Calculated results with some random noise added

{"compound": "alpha-quartz SiO2", "space_group": "P3221", "system": "Al_Si-Al_Si complex", "method": "approximate HSE06", "binding energy of the +1 complex [eV]": 0.47}
{"compound": "wurtzite AlN", "space_group": "P63mc", "system": "one Zr atom in place of a host Al atom adjacent to the Be_Al substitutional defect", "method": "approximate HSE06", "energy released by the reaction Be_Al(-1) + Zr_Al(0) → Be_Al–Zr_Al(-1) [eV]": 0.3}
{"compound": "rock-salt MgO", "system": "complex of Sc replacing a Mg atom and a H interstitial", "method": "approximate HSE06", "reaction energy gain for Sc_Mg(+1) + H_i(-1) → Sc_Mg–H_i(0) [eV]": 1.3}
{"compound": "HfO2", "space_group": "Pca21", "system": "Zr on Hf's site next to interstitial O", "method": "approximate HSE06", "Fermi-level-dependent binding energy at the conduction band's bottom [eV]": -0.32}
{"compound": "4H-SiC", "system": "chlorine at a carbon site paired with interstitial nitrogen", "method": "approximate HSE06", "(0/-1) level measured from the valence band maximum [eV]": 2.87}
{"compound": "CaF2", "system": "Sc_Ca-V_Ca pair, q = -1, fluorite-type", "method": "approximate HSE06", "long-range migration barrier (in all three dimensions) [eV]": 2.38}
{"compound": "zinc-blende GaP", "space_group": "F-43m", "system": "Zn on Ga's site next to Zn on Ga's site", "method": "approximate HSE06", "neutral-state association energy [eV]": -0.09}
{"compound": "beta-Si3N4", "space_group": "P63/m", "system": "C on Si's site next to a vacancy of N", "method": "approximate HSE06", "remark": "C_Si–v_N can rearrange into a lower defect", "charge-conserving binding energy for C_Si(0) + v_N(0) → C_Si–v_N(0) [eV]": 2.34}
{"compound": "ZrO2", "space_group": "P21/c", "system": "S_O bound to a nearest-neighbour O vacancy carrying total charge +2, monoclinic", "method": "approximate HSE06", "migration enthalpy (within the (1 0 0) plane) [eV]": 1.97}
{"compound": "θ-Al2O3", "space_group": "C2/m", "system": "Hf occupying one Al site with a single O vacancy as its nearest neighbour", "method": "approximate HSE06", "binding energy (positive if they attract) (Hf_Al(+1) + v_O(0) → Hf_Al–v_O(+1)) [eV]": -0.41}
{"compound": "diamond cubic Si", "system": "Au atom occupying a Si site next to a Mn atom at an interstitial site", "method": "approximate HSE06", "binding energy with the Fermi level at mid-gap [eV]": 1.61}
{"compound": "quartz-type GeO2", "system": "Si in place of one Ge atom beside Al on the Ge site", "method": "approximate HSE06", "equilibrium binding energy at the host's own trapped hole's level [eV]": 0.01}
{"compound": "rutile SnO2", "space_group": "P42/mnm", "system": "N on the O sublattice paired with a single H interstitial at nearest-neighbour distance", "method": "approximate HSE06", "neutral complex dissociation energy [eV]": 2.44}
{"compound": "bixbyite Sc2O3", "system": "Zr substituting for Sc with the Si-on-Sc substitution as its nearest neighbour", "method": "approximate HSE06", "binding energy for E_F pinned at mid-gap [eV]": 0.11}
{"compound": "GaAs", "system": "+1 state of the P_As-V_As pair, zinc-blende", "method": "approximate r2SCAN", "migration barrier (in all three dimensions) [eV]": 2.38}
{"compound": "beta-Ga2O3", "system": "substitutional F on the O site adjacent to the Li-on-Ga substitution", "method": "approximate HSE06", "E_C − ε(0/-1) [eV]": 2.85}
{"compound": "wurtzite GaN", "space_group": "P63mc", "system": "Be on Ga's site next to P on N's site", "method": "approximate HSE06", "remark": "Be_Ga–P_N can rearrange into a lower defect", "ε(0/-1) − E_V [eV]": 1.26}
{"compound": "hafnon, HfSiO4", "system": "fluorine in place of one oxygen atom paired with a fluorine atom occupying an oxygen site", "method": "approximate HSE06", "remark": "some electrons of F_O–F_O(-4) may be the host's own; the host may rearrange around F_O(-1)", "binding energy (positive if they attract) (Fermi level at the conduction band's bottom) [eV]": -0.2}
{"compound": "h-BN", "space_group": "P63/mmc", "system": "B on N's site next to N on B's site", "method": "approximate HSE06", "remark": "B_N(+1) may not be converged; N_B(+2) may not be converged", "binding energy (positive if they attract) (Fermi level at the valence band's top) [eV]": 4.39}
{"compound": "HfZrO4", "space_group": "Pc", "system": "C in place of one O atom, an ordered alloy", "method": "approximate HSE06", "energy of the +3/+2 transition above the valence band top [eV]": 2.43}
{"compound": "diamond", "system": "N_C-Si_C complex", "method": "approximate HSE06", "fixed-charge binding energy for N_C(-1) + Si_C(0) → N_C–Si_C(-1) [eV]": 1.33}
{"compound": "cubic Y2O3", "space_group": "Ia-3", "system": "nearest-neighbour pair of the Ge_Y substitutional defect and H at an interstitial site", "method": "approximate HSE06", "neutral binding energy [eV]": 3.11}
{"compound": "hexagonal La2O3", "space_group": "P-3m1", "system": "Al on the La sublattice immediately neighbouring the F-on-O substitution", "method": "approximate HSE06", "pair binding energy at total charge 0 [eV]": 0.62}
{"compound": "sinoite (Si2N2O)", "system": "O_N substitution beside a N_O substitution", "method": "approximate HSE06", "defect-pair binding energy for N_O(0) + O_N(+1) → N_O–O_N(+1) [eV]": 0.56}